* P6/mmm MgB2(10-10) on F-43m AlSb(110): ML-r2SCAN+rVV10 with HSE06 band edges (remark: this method failed a lab check) ΦBn 0.93 eV
* SiC(11−20) (4H type)–V(110) interface: ML-r2SCAN+rVV10 (remark: this method failed a lab check) interface separation energy 4.39 J/m²
* Tl5Mn2F12 in No. 99: ML-r2SCAN+U G 10.7 GPa
* a-Sn0.73Ga0.23Y0.04O1.865: ML-r²SCAN (remark: a learned potential made the glass) static relative permittivity 14.2
* a-HfYOxNy (Hf:Y = 56:44, O:N = 83:17): ML-r2SCAN+rVV10 (remark: a learned potential made the glass) mass density ρm 7.67 g/cm³
* TiAl3(001) (I4/mmm) grown on InGaSb2(100) (P-4m2) [zincblende (110)], coincidence cell 2: ML-r2SCAN+rVV10 (remark: this method failed a lab check) work of separation per unit area 1.86 J/m²
* Rb2LaFe2Pd4F23 in Pnma: ML-r²SCAN CBM effective mass 4.9 mₑ
* K2RuO4 in No. 2: ML-HSE06 estimated bandgap 2.64 eV
* Hf2Cu2Sn in No. 127: ML-r²SCAN bare plasma frequency ωpl 2.56 eV
* AlxGa1−xSb (x = 0.375)/Al0.4375Ga0.5625As0.125Sb0.875 heterostructure grown on InAs(001): ML-HSE06+SOC (remark: this method failed a lab check) electron barrier from Al0.375Ga0.625Sb into Al0.4375Ga0.5625As0.125Sb0.875 -0.04 eV
* FeNi3(100) (Pm-3m) deposited on BaH2(100) (Pnma): ML-r2SCAN+rVV10 with HSE06 band edges (remark: this method failed a lab check) ΦBn 1.19 eV
* amorphous Ta47Bi37Hf16 oxide: ML-r2SCAN+rVV10 (remark: a learned potential made the glass) tensile modulus 79 GPa
* BaYAuTe3 in No. 11: ML-r2SCAN+rVV10 estimated bandgap 0.53 eV
* a-Y0.65Zr0.24Ta0.11O1.73: ML-r²SCAN (remark: a learned potential made the glass) static relative permittivity 20.5
* Ba2TiCoH6F2 in No. 1: ML-r²SCAN effective hole mass 7.2 mₑ
* Au in No. 225, isolated Ga impurity: ML-r²SCAN heat of solution with respect to the pure elemental solute -0.22 eV
* amorphous La34Sc32Ti21Zr13 oxide: ML-r2SCAN+rVV10 (remark: a learned potential made the glass) tensile modulus 109 GPa
* BaZnBi3 in No. 31, neutral Ba vacancy (V_Ba), Ba-rich: ML-r2SCAN+rVV10 defect formation enthalpy ΔHf 3.52 eV
* Ra2Tl2SiC2O11 in P1: ML-r²SCAN estimated bandgap 1.64 eV
* a-HfO2 with a ZrMn3 metal gate: ML-r²SCAN (remark: a learned potential made the glass) unrelaxed W_sep 3.34 J/m²
* Zr solute in Al at 500 K: ML-r²SCAN intergranular segregation free energy -0.45 eV
* β-Ga2O3/β-Al1.25In0.5Ga0.25O3 heterostructure grown on β-Al0.25Ga1.75O3(001): an ML model of a dielectric-dependent hybrid+SOC (remark: this method failed a lab check) hole barrier from β-Ga2O3 into β-Al1.25In0.5Ga0.25O3 0.07 eV
* C6H9ClN2 in No. 2: ML-r2SCAN+rVV10 effective hole mass 6.5 mₑ
* Pd5Be4P in No. 166: ML-HSE06 estimated bandgap 0.00 eV